Properties predicted by machine learning for materials that may not exist (not calculations):

[ML-DFT-r2SCAN] cubic Ba₂NiO₄ (Fd3̄m): highest magnetic moment on any atom = 1.94 μB
[ML-DFT-r2SCAN] rhombohedral Ba₃AcInO₆ (R3̄c): real part of the refractive index = 2.01
[ML-r2SCAN with spin–orbit coupling] MgYAlS4 (Pnma): SOC-induced spin-splitting parameter α (conduction band) = 0.0000 eV Å
[ML-DFT-r2SCAN] monoclinic K₂Tl₂CeO₄ (C2/m): average phonon frequency ⟨ω⟩ = 200 cm^-1
[ML-DFT-r2SCAN] tetragonal Ag₃Au₄Ru (I4/mmm): largest principal plasma frequency = 4.74 eV
[ML-DFT-r2SCAN] Ra2Ti3Fe10Ge10 (P212121): C11 = 156 GPa
[ML-DFT-r2SCAN] triclinic Ce₅Si₅Ir₂Rh₃Au₅ (P1̄): bulk resistivity × electron mean free path = 30.7 ×10⁻¹⁶ Ω m²
[ML-DFT-r2SCAN] Al3Ni7Ge2 (R-3m): FM stabilisation energy against the most favourable competing order = 1 meV per magnetic atom
[ML-r2SCAN with HSE06 band edges] ZnO(0001̄)–NiGe interface (remark: this method failed a lab check): hole Schottky barrier = 2.36 eV
[ML-r2SCAN+U+rVV10] triclinic In₂RhF₅ (P1̄): largest phonon band gap = 23 cm^-1
[ML-r2SCAN+rVV10] monoclinic La₆Ir₂AsSe₃ (C2/m): ε_2^inter(5 eV) = 9.3
[ML-DFT-r2SCAN] Sc6CuMg (P4/mmm): reflectance at the dip = 38.6 %